Neural-network predictions:

ML-r2SCAN meta-GGA gives trigonal Y3H2Sn in P-3m1, No. 164 (remark: probably metallic, and in good metals electrons carry most of the heat) a minimum lattice contribution to the thermal conductivity of 0.767 W/m·K.

ML-r2SCAN+rVV10 predicts that B4H8AgNO2S in P212121 has a minimum lattice contribution to the thermal conductivity of 1.03 W/m·K.

ML-r2SCAN meta-GGA predicts that orthorhombic U3Ir in Pmmn, No. 59 (remark: probably metallic, and in good metals electrons carry most of the heat) has a minimum lattice contribution to the thermal conductivity of 0.536 W/m·K.

ML-r2SCAN meta-GGA gives ScRh2Cu in P4/mmm (remark: probably metallic, and in good metals electrons carry most of the heat) a minimum lattice contribution to the thermal conductivity of 1.02 W/m·K.

ML-r2SCAN meta-GGA gives monoclinic W8In2Ge in C2/m, No. 12 (remark: probably metallic, and in good metals electrons carry most of the heat) a minimum lattice contribution to the thermal conductivity of 0.766 W/m·K.

ML-r2SCAN+rVV10 predicts that La4ZrSb2P in P2/m (remark: probably metallic, and in good metals electrons carry most of the heat) has a minimum lattice contribution to the thermal conductivity of 0.501 W/m·K.

ML-r2SCAN meta-GGA gives BaRa2La3Pd4Rh4 in Immm (remark: probably metallic, and in good metals electrons carry most of the heat) a minimum lattice contribution to the thermal conductivity of 0.398 W/m·K.

ML-r2SCAN meta-GGA gives monoclinic Nb6VW2 in C2/m, No. 12 (remark: probably metallic, and in good metals electrons carry most of the heat) a minimum lattice contribution to the thermal conductivity of 0.721 W/m·K.

ML-r2SCAN meta-GGA predicts that Cu3Ta2S8 in Pbam (remark: probably metallic, and in good metals electrons carry most of the heat) has a minimum lattice contribution to the thermal conductivity of 0.562 W/m·K.

ML-r2SCAN meta-GGA gives orthorhombic ScRhZnAu in Pmmm, No. 47 (remark: probably metallic, and in good metals electrons carry most of the heat) a minimum lattice contribution to the thermal conductivity of 0.761 W/m·K.

ML-r2SCAN+rVV10 gives rhombohedral Cs4Sr6Te2Au3N7 in R-3m, No. 166 a minimum lattice contribution to the thermal conductivity of 0.463 W/m·K.

ML-r2SCAN meta-GGA gives rhombohedral Ca3Cu7Ag2 in R-3m, No. 166 (remark: probably metallic, and in good metals electrons carry most of the heat) a minimum lattice contribution to the thermal conductivity of 0.714 W/m·K.

ML-r2SCAN meta-GGA predicts that hexagonal Sr2PdAs3 in P6/mmm, No. 191 (remark: probably metallic, and in good metals electrons carry most of the heat) has a minimum lattice contribution to the thermal conductivity of 0.545 W/m·K.

ML-r2SCAN meta-GGA gives rhombohedral Mn2Ni5Pt2Rh3 in R3m, No. 160 (remark: probably metallic, and in good metals electrons carry most of the heat) a minimum lattice contribution to the thermal conductivity of 1.10 W/m·K.

ML-r2SCAN meta-GGA predicts that hexagonal Ti3RhIr2Hf3 in P-62m, No. 189 (remark: probably metallic, and in good metals electrons carry most of the heat) has a minimum lattice contribution to the thermal conductivity of 0.769 W/m·K.

ML-r2SCAN meta-GGA predicts that cubic Ba2DySbO6 in Fm-3m, No. 225 has a minimum lattice contribution to the thermal conductivity of 1.18 W/m·K.

ML-r2SCAN meta-GGA predicts that La2CuAg2 in Amm2 (remark: probably metallic, and in good metals electrons carry most of the heat) has a minimum lattice contribution to the thermal conductivity of 0.377 W/m·K.

ML-r2SCAN meta-GGA gives triclinic SmGa6Ni2Ru in P1, No. 1 (remark: probably metallic, and in good metals electrons carry most of the heat) a minimum lattice contribution to the thermal conductivity of 0.87 W/m·K.

ML-r2SCAN+rVV10 predicts that rhombohedral SnBi6Te10 in R-3m, No. 166 has a minimum lattice contribution to the thermal conductivity of 0.315 W/m·K.

ML-r2SCAN meta-GGA gives SrMg(CO3)2 in P3121 a minimum lattice contribution to the thermal conductivity of 1.45 W/m·K.

ML-r2SCAN meta-GGA predicts that orthorhombic Ni2SiP in Pbca, No. 61 (remark: probably metallic, and in good metals electrons carry most of the heat) has a minimum lattice contribution to the thermal conductivity of 1.46 W/m·K.

ML-r2SCAN meta-GGA gives trigonal CuAgBi2 in P-3m1, No. 164 (remark: probably metallic, and in good metals electrons carry most of the heat) a minimum lattice contribution to the thermal conductivity of 0.402 W/m·K.

ML-r2SCAN meta-GGA predicts that orthorhombic RbLi6(BO3)2F in Pnma, No. 62 has a minimum lattice contribution to the thermal conductivity of 1.45 W/m·K.

ML-r2SCAN meta-GGA gives trigonal MgMn3Ga5Fe in P3m1, No. 156 (remark: probably metallic, and in good metals electrons carry most of the heat) a minimum lattice contribution to the thermal conductivity of 0.91 W/m·K.

ML-r2SCAN meta-GGA predicts that Mg3ZnGe3 in C2/m (remark: probably metallic, and in good metals electrons carry most of the heat) has a minimum lattice contribution to the thermal conductivity of 0.680 W/m·K.

ML-r2SCAN+U predicts that tetragonal Zn2Fe3BiO8 in P4/mmm, No. 123 has a minimum lattice contribution to the thermal conductivity of 1.31 W/m·K.

ML-r2SCAN meta-GGA gives Ca2Pd7Al in P4/mmm (remark: probably metallic, and in good metals electrons carry most of the heat) a minimum lattice contribution to the thermal conductivity of 0.720 W/m·K.

ML-r2SCAN meta-GGA gives triclinic MgV3SnO7F7 in P-1, No. 2 a minimum lattice contribution to the thermal conductivity of 1.14 W/m·K.

ML-r2SCAN+U predicts that cubic CaCo3Ni4O12 in Im-3, No. 204 (remark: probably metallic, and in good metals electrons carry most of the heat) has a minimum lattice contribution to the thermal conductivity of 1.97 W/m·K.

ML-r2SCAN meta-GGA predicts that orthorhombic La3Ag2Al9 in Immm, No. 71 (remark: probably metallic, and in good metals electrons carry most of the heat) has a minimum lattice contribution to the thermal conductivity of 0.86 W/m·K.

ML-r2SCAN meta-GGA predicts that tetragonal PtNb8 in P4/nmm, No. 129 (remark: probably metallic, and in good metals electrons carry most of the heat) has a minimum lattice contribution to the thermal conductivity of 0.824 W/m·K.

ML-r2SCAN meta-GGA gives tetragonal CeRu2As2 in P4/nmm, No. 129 (remark: probably metallic, and in good metals electrons carry most of the heat) a minimum lattice contribution to the thermal conductivity of 0.83 W/m·K.